# Approximate values from a learned model for materials that may not exist (not calculations)

CsNaO in P4/nmm, #129
functional: ML-hybrid DFT (HSE06)
estimated band gap: 3.45 eV

strontium lutetium oxide (SrLu2O4) in Pnma, #62
functional: ML-DFT (r2SCAN)
remark: without LO-TO splitting
top optical phonon: 624 cm⁻¹

melt-quenched amorphous Si–B–O–H (74 at.% Si, 16 at.% B, 5 at.% O and 5 at.% H, 1.536 g/cm3)
functional: ML-r2SCAN+rVV10
remark: a learned potential made the glass
Young's modulus: 50.6 GPa

amorphous La36Si36B28 oxynitride with 59% N
functional: ML-r2SCAN with HSE06's shift
remark: a learned potential made the glass; this method failed a lab check
estimated Tauc gap: 3.94 eV

Ca6N2S3 in I4/mmm
functional: ML-r2SCAN+rVV10
energy of formation: -1.81 eV per atom

Co(0001) on top of NbB(111)
functional: ML-r2SCAN+rVV10
remark: this method failed a lab check
work of separation: 4.47 J/m²

Sr6Li3B3Sb2N6 in P212121, #19
functional: ML-DFT (r2SCAN)
electronic permittivity by r2SCAN: 5.16

BiCuHfS4 in P-43m, at 300 K
functional: ML-DFT (r2SCAN)
isotopically pure lattice thermal conductivity: 2.07 W/(m K)

CrWO6 in P63/m, #176, temperature: 300
functional: ML-r2SCAN+rVV10
mean lattice thermal conductivity with one isotope of each element at 300 K by the Boltzmann equation in r2SCAN: 3.3 W/(m K)

C15 ZrW2(111)/orthorhombic As2O5(101) contact
functional: ML-r2SCAN+rVV10 with HSE06 band edges
remark: this method failed a lab check
electron barrier: 0.21 eV

melt-quenched amorphous Al–Ag–Si (35 at.% Al, 16 at.% Ag and 49 at.% Si)
functional: ML-r2SCAN with HSE06's shift
remark: a learned potential made the glass; this method failed a lab check
estimated Tauc gap: 1.55 eV

melt-quenched amorphous Al-Si-O-N (cation ratio Al:Si = 58:42, N/(N+O) = 0.32)
functional: an ML model of a learned potential
density: 2.83 g/cm³

GaP0.375Sb0.625/In0.0625Al0.8125Ga0.125As on Si0.75Ge0.25(001)
functional: ML-HSE06+SOC
remark: this method failed a lab check
electron barrier from the first layer into the second: -0.13 eV

PbIn2O5 in Imma, #74
functional: ML-r2SCAN+rVV10
energy of formation: -1.49 eV per atom

TlCaF6 in P-1
functional: ML-hybrid DFT (HSE06)
estimated band gap: 2.66 eV

MgPt5P in P4/mmm, #123
functional: ML-DFT (r2SCAN)
estimated band gap: 0.00 eV